Surrogate-model predictions

Calculations on Ibam silicon disulfide (010)/I41/a strontium molybdate (001) with ML-predicted r²SCAN+rVV10 yield an ideal work of separation of 0.36 J m-2.
With ML-predicted r²SCAN+rVV10, we obtain for Fm-3m Co2FeAl(100)/Pm-3m YMg(110) an ideal work of separation of 3.39 J m-2.
Calculations on P4/mbm Ta3B2(111) on P63/mmc Os(10-10) with ML-predicted r²SCAN+rVV10 yield an ideal work of separation of 6.6 J m-2.
With ML-predicted r²SCAN+rVV10, we obtain for calcium(111) in contact with palladium monosilicide (011) (remark: this method has passed no lab check, and failed one on pairs that react) an ideal work of separation of 2.54 J m-2.
With ML-predicted r²SCAN+rVV10, we obtain for P63mc beryllium oxide (10-10)/R-3m RbHoS2(10-14) an ideal work of separation of 0.78 J m-2.
With ML-predicted r²SCAN+rVV10, we obtain for P6/mmm YSi2(11-20) on P6/mmm LaCu2(10-11) an ideal work of separation of 2.1 J m-2.
With ML-predicted r²SCAN+rVV10, we obtain for Pm-3m ZrIr3(100)/P-421c Pd4Se(001) an ideal work of separation of 4.46 J m-2.
With ML-predicted r²SCAN+rVV10, we obtain for Im-3m iron(100)/Pm-3n V3Sb(111) an ideal work of separation of 4.51 J m-2.